{"compound": "Bi3Ir on amorphous HfO2", "method": "ML-r²SCAN", "remark": "a learned potential made the glass", "unrelaxed work of separation [J m-2]": 0.16}
{"compound": "Ba2SrTi3O9", "space_group": "Cmm2", "system": "(100) surface", "method": "ML-r²SCAN", "surface energy γ [J m-2]": 1.13}
{"compound": "amorphous In2O3-SnO2-SiO2 (31.2 mol% SnO2 and 27 mol% SiO2, balance In2O3)", "method": "ML-r2SCAN+rVV10", "remark": "a learned potential made the glass", "formation energy E_f [eV per atom]": -2.01}
{"compound": "Rh2Si", "space_group": "Fm-3m", "method": "ML-r²SCAN", "electron-phonon resistivity at 300 K [uOhm cm]": 7.0}
{"compound": "Ga2AsP (001) contacted by LaTe", "method": "ML-r²SCAN", "specific interface energy γi [J m-2]": 0.21}
{"compound": "ScPb", "space_group": "I41/amd", "system": "neutral Sc-site vacancy (V_Sc), Sc-rich", "method": "ML-r²SCAN", "defect formation enthalpy ΔHf [eV]": 1.55}
{"compound": "K3Na(SeS)(CO3)", "space_group": "P1", "method": "ML-r²SCAN", "electron effective mass [m_e]": 0.93}
{"compound": "Ni2ZnSn2", "space_group": "P-3m1", "system": "(10-11) surface", "method": "ML-r²SCAN", "surface energy γ [J m-2]": 0.96}
{"compound": "CaPtGe", "space_group": "Imm2", "system": "(031) surface", "method": "an ML model of the study of adsorption in HSE06 (starting from r2SCAN's structures)", "H adsorption energy (HSE06) [eV]": -0.48}
{"compound": "LaMgTiN3", "space_group": "Imm2", "method": "ML-r²SCAN", "bulk modulus B [GPa]": 152}
{"compound": "SnGe4Si3", "space_group": "I-42m", "system": "temperature: 300", "method": "ML-r²SCAN", "average lattice thermal conductivity κL at 300 K without isotope scattering (Boltzmann transport equation, r2SCAN) [W/(m K)]": 47}
{"compound": "MoO2 (−101) (tugarinovite structure) covered by Hf (0001)", "method": "ML-r2SCAN+rVV10", "remark": "this method failed a lab check", "reversible work per unit area to separate the interface into two free surfaces [J m-2]": 4.18}
{"compound": "CoHPO4·H2O", "space_group": "R-3", "system": "neutral O-site vacancy (V_O), O-rich", "method": "ML-r2SCAN+U", "defect formation enthalpy ΔHf [eV]": 4.38}
{"compound": "Ag2ZnGeTe4", "space_group": "I-4", "system": "antisite Ge on the Zn sublattice (Ge_Zn), in the growth that favours it most", "method": "ML-r2SCAN+rVV10 with HSE06 band edges", "remark": "further charges may be stable", "midgap formation energy [eV]": 0.86}
{"compound": "Ti3Bi electrode on HfO2", "method": "ML-r²SCAN", "remark": "a learned potential made the glass; this method failed a lab check", "metal gate effective work function [eV]": 3.53}
{"compound": "HfTaW3Re", "space_group": "R3m", "method": "ML-r²SCAN", "bulk modulus B [GPa]": 266}